Machine-learning estimates, not calculations

Formula & Method & Remark & Interfacial work of separation [J m-2] \\
\hline
L12 CuAu₃(100)/L12 HfIr₃(110) interface & surrogate r2SCAN+rVV10 & - & 3.98 \\
tetragonal CuAl₂(211)/cubic LaN(100) interface & surrogate r2SCAN+rVV10 & this method failed a lab check: work of separation & 1.93 \\
Fm-3m LaSb(100) on P4/mmm TaRu(101) & surrogate r2SCAN+rVV10 & - & 2.3 \\
NaCl-type ThGe(100)/orthorhombic In₄Te₃(010) interface & surrogate r2SCAN+rVV10 & this method failed a lab check: work of separation & 0.66 \\
rhombohedral LaCuO₃(011̄2)/tetragonal ZnSiAs₂(100) interface & surrogate r2SCAN+rVV10 & this method failed a lab check: work of separation & 2.31 \\
tetragonal Pd₄Se(100)/hexagonal Hf₅Ge₃(101̄0) interface & surrogate r2SCAN+rVV10 & - & 4.79 \\
cubic HfC(100)/hexagonal CaP(101̄0) interface & surrogate r2SCAN+rVV10 & this method failed a lab check: work of separation & 1.2 \\
CuZn(110) coating on Sc-terminated ScB₂(112̄1) (aluminium diboride type) & surrogate r2SCAN+rVV10 & this method has passed no lab check, and failed one on pairs that react & 2.09 \\
Fm-3m SrTe(100) on F-43m AlSb(110) & surrogate r2SCAN+rVV10 & - & 0.28 \\
I4/mmm TaNi2(110) on P-3m1 TiTe2(0001) & surrogate r2SCAN+rVV10 & - & 1.61 \\
α-Pt₂Si(101)/tetragonal Ti₅Se₄(100) interface & surrogate r2SCAN+rVV10 & - & 1.23 \\
P6/mmm TaB2(0001) on P63/mcm Zr5Ge3(0001) & surrogate r2SCAN+rVV10 & - & 4.3 \\
NiAl(110) coating on Ti-terminated Ti₅Si₃(101̄1) (Mn5Si3 type) & surrogate r2SCAN+rVV10 & this method has passed no lab check, and failed one on pairs that react & 3.18 \\
rhombohedral KErTe₂(101̄4)/trigonal La₂O₂S(011̄1) interface & surrogate r2SCAN+rVV10 & - & 0.61 \\
P-6m2 MoP(10-10) on R-3m Bi2Se3(0001) & surrogate r2SCAN+rVV10 & this method failed a lab check: work of separation & 0.46 \\
Pnma Bi2S3(100) on F-43m ScNiBi(110) & surrogate r2SCAN+rVV10 & - & 1.23 \\